Learned estimates of DFT results:

We ran ML-r2SCAN+U+rVV10 on RhMoF₈ [P-1, no. 2] and found that its crystal density is 4.50 g/cm^3.